Surrogate-model predictions

With ML-estimated HSE, we obtain for Br on O's site next to F on O's site in α-Al2O3 (R-3c) a binding energy of the complex (> 0 is attractive) for Br_O^+ + F_O^+ -> (Br_O-F_O)^2+ of -0.17 eV.
With ML-estimated HSE, we obtain for a complex of Sc on the Ga site and Cu in an interstitial position (Sc_Ga–Cu_i) in gallium(III) nitride a binding energy of the complex (> 0 is attractive) for Sc_Ga^0 + Cu_i^2+ -> (Sc_Ga-Cu_i)^2+ of 0.28 eV.